These calculated values have been blurred a little, so none is exact

At the approximate HSE06 level, migration of the In interstitial in wurtzite beryllium oxide (space group P6₃mc) (singly positive) shows a migration barrier for 3D diffusion of 2.76 eV.

According to approximate r2SCAN, Si-vacancy-assisted migration of Si-site S in 3C-silicon carbide (space group F4̄3m) (net charge 0, unpaired electrons: 2) has a migration barrier for 3D diffusion of 4.02 eV.

At the approximate r2SCAN level, migration of the Au interstitial in polar orthorhombic hafnium oxide (space group Pca2₁) (singly negative) (remark: In r2SCAN a form with the displaced host atom further from the guest, or the host further rearranged, lies up to 0.1 eV below the lowest compact form) shows an energy barrier for migration along [0 0 1] of 0.84 eV.

At the approximate r2SCAN level, Ru migration by the interstitial mechanism in InGaAs2 (space group P-4m2) (ordered zinc-blende, charge +1, unpaired electrons: 1) (remark: The search reached its limit of time before it had tried every likely hop, so a lower path is likelier than usual) shows a migration energy barrier Em parallel to the (0 0 1) plane of 0.27 eV.

At the approximate r2SCAN level, migration of the Ta interstitial in wurtzite gallium nitride (space group P6₃mc) (doubly positive, unpaired electrons: 1) shows a migration energy barrier Em parallel to the (0 0 1) plane of 1.12 eV.

At the approximate r2SCAN level, migration of the Cl interstitial in tetragonal tin monoxide (space group P4/nmm) (singly negative) shows a migration energy barrier Em parallel to the (0 0 1) plane of 0.44 eV.

At the approximate r2SCAN level, migration of the Fe interstitial in β-silicon nitride (space group P6₃/m) (net charge 0, unpaired electrons: 2) shows an energy barrier for migration along [0 0 1] of 0.13 eV.